formula & symmetry & method & direct optical absorption onset E_onset at 1 μm⁻¹ [eV] \\
\hline
titanium tin fluoride (TiSnF8) & Pnma & ML-r²SCAN shifted to the HSE06 gap & 6.35 \\